- orthorhombic AsK2LiO4 in Cmc21, No. 36, temp. 300 K: ML-DFT (r2SCAN) k_L (no isotope scattering) 1.18 W/m-K
- S12H12FeO6 in P21/c: ML-hybrid DFT (HSE06) estimated bandgap energy 2.88 eV
- BiOI monolayer contacted by Sb (0001): ML-r2SCAN+rVV10 with HSE06 band edges (remark: this method failed a lab check) electron injection barrier -0.25 eV
- trigonal K2Li9Nb12O24Rb in P-31m, No. 162, (0001) facet: ML-r2SCAN+rVV10 valence band maximum below the vacuum level 1.69 eV
- 35.1Ta2O5-36.5ZrO2-20.3HfO2-8.1TiO2 glass (mol%): ML-r2SCAN with HSE06's shift (remark: a learned potential made the glass; this method failed a lab check) estimated Tauc gap energy E_T 4.64 eV
- cubic Cs2FeGe6N6Zn in Fm-3m, No. 225: ML-DFT (r2SCAN) hole effective mass m_h* 1.46 m_0
- Sn in I41/amd, dilute Nb solute: ML-DFT (r2SCAN) dissolution energy from the elemental solute 1.62 eV
- orthorhombic Au5CrRu6 in Cmmm, No. 65, (021) facet: ML-DFT (r2SCAN) vacuum work function 4.82 eV
- Cu3Sc in Pmmn, Cu migration by the interstitial mechanism, path: the easiest: ML-r2SCAN on a learned potential's paths migration barrier 0.08 eV
- orthorhombic Ir2Sr in Imma, No. 74, (011) facet: ML-DFT (r2SCAN) vacuum work function 2.37 eV
- Ge21Se33Te46 glass: an ML model of a learned potential dens. 4.80 g/cc
- orthorhombic Bi2O4Sr in Cmcm, No. 63, migration of the O vacancy, ion charge: -2, path: the easiest: ML-r2SCAN on a learned potential's paths migration barrier 0.55 eV
- WSSe monolayer (Se side down) contacted by RuAl (110): ML-r2SCAN+rVV10 energy per unit area to separate the interface into unrelaxed slabs 1.12 J m-2
- trigonal mercury sulfide in P3221, No. 154, Ni_i center: an ML model of the study of a defect (r2SCAN+rVV10, against HSE06's band edges) (remark: further charges may be stable) energy of formation of the defect with the Fermi energy at the gap centre, in the growth limit that favours it 1.27 eV
- amorphous Bi39Si37Al24 oxide: ML-r2SCAN+rVV10 (remark: a learned potential made the glass) ΔE_f -2.44 eV atom⁻¹
- monoclinic AlB4Ga2O12Y in C2, No. 5: ML-DFT (r2SCAN) isotope-pure κ_ph at T = 300 K, averaged over directions (BTE, r2SCAN) 7.6 W/m-K
- cubic AuBIr3 in Pm-3m, No. 221: ML-DFT (r2SCAN) estimated bandgap energy 0.00 eV
- Sb28Ge6Se66 glass: ML-r2SCAN+rVV10 (remark: a learned potential made the glass) elastic modulus 18.3 GPa
- Mg30FeSnO32 in P4/mmm: ML-r2SCAN+U (remark: without LO-TO splitting) top zone-centre optical mode 649 1/cm
- Sb2Te3 monolayer contacted by RuAl (110): ML-r2SCAN+rVV10 with HSE06 band edges (remark: this method failed a lab check) electron injection barrier -0.14 eV
- triclinic Au3N20O56Sb in P-1, No. 2, (10-2) facet: ML-r2SCAN+rVV10 surface energy σ 0.22 J m-2
- tetragonal Au22GeK9Sn5 in P-42m, No. 111, V_K^× center, μ_K at the K-rich limit: ML-DFT (r2SCAN) energy of formation 1.81 eV
- tetragonal Ag2BInS4 in I-4, No. 82, (001) facet: ML-DFT (r2SCAN) surface energy σ 0.53 J m-2
- monoclinic LaPb3S6 in P21/m, No. 11: ML-r2SCAN+rVV10 plasma energy 1.30 eV